Machine-learning estimates, not calculations

{"formula": "P63/mmc Cr2AlC(0001) on P63/mmc Zr(10-10)", "xc": "ML-r²SCAN+rVV10", "work of separation W_sep [J/m²]": 4.47}
{"formula": "AlB2(0001)/LaMg3(111) stack", "xc": "ML-r²SCAN+rVV10", "work of separation W_sep [J/m²]": 3.35}
{"formula": "RuO2(100)/Rb2Te(110) stack", "xc": "ML-r²SCAN+rVV10", "remark": "this method failed a lab check: work of separation", "work of separation W_sep [J/m²]": 0.81}
{"formula": "monoclinic Ga2O3(100)/Cs2O(0001) stack", "xc": "ML-r²SCAN+rVV10", "work of separation W_sep [J/m²]": 0.45}
{"formula": "SrNbO3(100)/AlP(110) stack", "xc": "ML-r²SCAN+rVV10", "remark": "this method failed a lab check: work of separation", "work of separation W_sep [J/m²]": 1.86}
{"formula": "Pd2Si(0001) with a Pt3Sn(111) overlayer", "xc": "ML-r²SCAN+rVV10", "remark": "this method has passed no lab check, and failed one on pairs that react", "work of separation W_sep [J/m²]": 2.89}
{"formula": "ferroelectric orthorhombic HfO2(100)/ZrGeO4(001) stack", "xc": "ML-r²SCAN+rVV10", "work of separation W_sep [J/m²]": 2.5}
{"formula": "Ni(001) on LaOCl(001) (matlockite structure)", "xc": "ML-r²SCAN+rVV10", "remark": "this method failed a lab check: a work of adhesion's change between two substrates", "work of separation W_sep [J/m²]": 0.77}
{"formula": "WN(10-10)/NdZn(100) stack", "xc": "ML-r²SCAN+rVV10", "work of separation W_sep [J/m²]": 2.8}
{"formula": "corundum-type Ga2O3(0001) with an Ag(111) overlayer", "xc": "ML-r²SCAN+rVV10", "remark": "this method failed a lab check: a work of adhesion's change between two substrates", "work of separation W_sep [J/m²]": 1}
{"formula": "Nb3Si(110)/TiB2(10-11) stack", "xc": "ML-r²SCAN+rVV10", "work of separation W_sep [J/m²]": 4.57}
{"formula": "TbZn(100)/Rb2SnCl6(100) stack", "xc": "ML-r²SCAN+rVV10", "remark": "this method failed a lab check: work of separation", "work of separation W_sep [J/m²]": 1.57}
{"formula": "Au(111)/TaGe2(10-10) stack", "xc": "ML-r²SCAN+rVV10", "work of separation W_sep [J/m²]": 2.49}
{"formula": "P63/mcm Nb5N6(0001) on Fd-3m YRh2(111)", "xc": "ML-r²SCAN+rVV10", "work of separation W_sep [J/m²]": 4.4}
{"formula": "Fddd TiGe2(010) on P6/mmm TaB2(10-11)", "xc": "ML-r²SCAN+rVV10", "work of separation W_sep [J/m²]": 2.26}
{"formula": "RbIO3(11-20)/Bi2Al4O9(010) stack", "xc": "ML-r²SCAN+rVV10", "work of separation W_sep [J/m²]": 0.25}
{"formula": "LaCuO3(11-20)/ZrPtGe(101) stack", "xc": "ML-r²SCAN+rVV10", "work of separation W_sep [J/m²]": 3.86}
{"formula": "Ag3Sn(001)/InBr(010) stack", "xc": "ML-r²SCAN+rVV10", "remark": "this method failed a lab check: work of separation", "work of separation W_sep [J/m²]": 0.51}
{"formula": "YSi(010) with a Pt(001) overlayer", "xc": "ML-r²SCAN+rVV10", "remark": "this method has passed no lab check, and failed one on pairs that react", "work of separation W_sep [J/m²]": 4.44}
{"formula": "NbB2(10-11)/RbLuO2(0001) stack", "xc": "ML-r²SCAN+rVV10", "remark": "this method failed a lab check: work of separation", "work of separation W_sep [J/m²]": 0.5}
{"formula": "Fm-3m YH2(111) on P63/mmc Sr(10-10)", "xc": "ML-r²SCAN+rVV10", "work of separation W_sep [J/m²]": 0.75}
{"formula": "AlInP2(001) [zincblende (100)]/PrSF(001) stack", "xc": "ML-r²SCAN+rVV10", "work of separation W_sep [J/m²]": 0.93}
{"formula": "Pt(111) on Ga2O3(11−20) (corundum structure)", "xc": "ML-r²SCAN+rVV10", "remark": "this method failed a lab check: a work of adhesion's change between two substrates", "work of separation W_sep [J/m²]": 1.59}
{"formula": "N-terminated Ta2N(11−21) with a Re(0001) overlayer", "xc": "ML-r²SCAN+rVV10", "remark": "this method has passed no lab check, and failed one on pairs that react", "work of separation W_sep [J/m²]": 3.58}